Surrogate-model predictions

Compound  Symmetry  Case  Method  Result
bixbyite Y2O3  -  Nb_Y substitution beside a Hf_Y substitution  surrogate HSE06  pair binding energy (Hf_Y(0) + Nb_Y(0) → Hf_Y–Nb_Y(0)) 0.24 eV
wurtzite ZnO  -  one Nb atom in place of a host Zn atom with H at an interstitial site as its nearest neighbour  surrogate HSE06  Fermi-level-dependent binding energy at mid-gap -1.18 eV
wurtzite BeO  P63mc  In_Be substitutional defect and C on the Be sublattice side by side  ML-predicted HSE06  neutral-state association energy 1.8 eV
β-Ga2O3  -  extra F atom between lattice sites in the first coordination shell of the Mg-on-Ga substitution  surrogate HSE06  energy gain upon Mg_Ga(0) + F_i(+1) → Mg_Ga–F_i(+1) 0.86 eV
wurtzite AlN  -  titanium substituting for aluminum beside strontium on the aluminum site  ML-predicted HSE06  defect-pair binding energy for Sr_Al(-1) + Ti_Al(-1) → Sr_Al–Ti_Al(-2) -0.35 eV
rutile SnO2  P42/mnm  carbon interstitial paired with an O_i interstitial  ML-HSE06  complex binding energy for total charge +2 2.57 eV
θ-Al2O3  -  nearest-neighbour pair of W at a site normally held by Al and Cd occupying one Al site  surrogate HSE06  equilibrium binding energy at the conduction band's bottom -0.39 eV
wurtzite GaN  P63mc  K_Ga substitutional defect and the H interstitial side by side  ML-HSE06  binding energy (positive if they attract) (Fermi level at the conduction band's bottom) 1.48 eV